Within ML-r2SCAN+rVV10 with HSE06 band edges, monolayer Sb2Te3 on Pb(100) (remark: this method failed a lab check) is found to have an electron barrier height of -0.22 eV.
Within ML-r2SCAN+rVV10 with HSE06 band edges, 1L InSe on an Os(0001) electrode (remark: this method failed a lab check) is found to have an electron barrier height of 0.74 eV.
Within ML-r2SCAN+rVV10 with HSE06 band edges, 1L WSSe (S side down) on a Sb(0001) electrode (remark: this method failed a lab check) is found to have an electron barrier height of 0.26 eV.
Within ML-r2SCAN+rVV10 with HSE06 band edges, 1L SnO on a Rh(111) electrode (remark: this method failed a lab check) is found to have an electron barrier height of 1.81 eV.
Within ML-r2SCAN+rVV10 with HSE06 band edges, 1L WSe2 on a NiSi2(110) electrode (remark: this method failed a lab check) is found to have an electron barrier height of 1.22 eV.
1L SnO on a Pd(110) electrode was studied in ML-r2SCAN+rVV10 with HSE06 band edges (remark: this method failed a lab check), where its electron barrier height equals 2.19 eV.
Within ML-r2SCAN+rVV10 with HSE06 band edges, 1L MoSSe (S side down) on a VSe2 electrode (remark: this method failed a lab check) is found to have an electron barrier height of 0.77 eV.
Within ML-r2SCAN+rVV10 with HSE06 band edges, 1L BiOI on an In(001) electrode (remark: this method failed a lab check) is found to have an electron barrier height of -0.42 eV.
1L SnS on a Ga(010) electrode was studied in ML-r2SCAN+rVV10 with HSE06 band edges (remark: this method failed a lab check), where its electron barrier height equals 0.89 eV.
1L TiS3 on an IrO2(110) electrode was studied in ML-r2SCAN+rVV10 with HSE06 band edges (remark: this method failed a lab check), where its electron barrier height equals 0.15 eV.
1L MoSi2N4 on an Os(10-10) electrode was studied in ML-r2SCAN+rVV10 with HSE06 band edges (remark: this method failed a lab check), where its electron barrier height equals 0.49 eV.
Within ML-r2SCAN+rVV10 with HSE06 band edges, monolayer MoSi2N4 on NbS2 (remark: this method failed a lab check) is found to have an electron barrier height of 2.00 eV.
1L Bi2Se3 on an As(0001) electrode was studied in ML-r2SCAN+rVV10 with HSE06 band edges (remark: this method failed a lab check), where its electron barrier height equals -0.67 eV.
1L GeS on a NiSi2(111) electrode was studied in ML-r2SCAN+rVV10 with HSE06 band edges (remark: this method failed a lab check), where its electron barrier height equals 1.12 eV.
1L WSe2 on a NbSe2 electrode was studied in ML-r2SCAN+rVV10 with HSE06 band edges (remark: this method failed a lab check), where its electron barrier height equals 1.85 eV.
Within ML-r2SCAN+rVV10 with HSE06 band edges, 1L ZrNCl on a NiSi2(110) electrode (remark: this method failed a lab check) is found to have an electron barrier height of 0.27 eV.
Within ML-r2SCAN+rVV10 with HSE06 band edges, 1L BiOBr on a Bi(01-12) electrode (remark: this method failed a lab check) is found to have an electron barrier height of -0.34 eV.
Within ML-r2SCAN+rVV10 with HSE06 band edges, 1L MoTe2 on a Mo(100) electrode (remark: this method failed a lab check) is found to have an electron barrier height of 0.68 eV.
Within ML-r2SCAN+rVV10 with HSE06 band edges, 1L MoSi2N4 on a ZrTe2 electrode (remark: this method failed a lab check) is found to have an electron barrier height of 1.37 eV.
1L MoSSe (S side down) on a Pb(110) electrode was studied in ML-r2SCAN+rVV10 with HSE06 band edges (remark: this method failed a lab check), where its electron barrier height equals 0.22 eV.
Within ML-r2SCAN+rVV10 with HSE06 band edges, 1L PbI2 on an Ir(110) electrode (remark: this method failed a lab check) is found to have an electron barrier height of 0.57 eV.
1L PtSe2 on a Re(10-10) electrode was studied in ML-r2SCAN+rVV10 with HSE06 band edges (remark: this method failed a lab check), where its electron barrier height equals 1.52 eV.
Within ML-r2SCAN+rVV10 with HSE06 band edges, 1L HfS2 on a ZrSiSe electrode (remark: this method failed a lab check) is found to have an electron barrier height of 0.29 eV.
Within ML-r2SCAN+rVV10 with HSE06 band edges, monolayer Sb2Te3 on Sb(01-12) (remark: this method failed a lab check) is found to have an electron barrier height of -0.15 eV.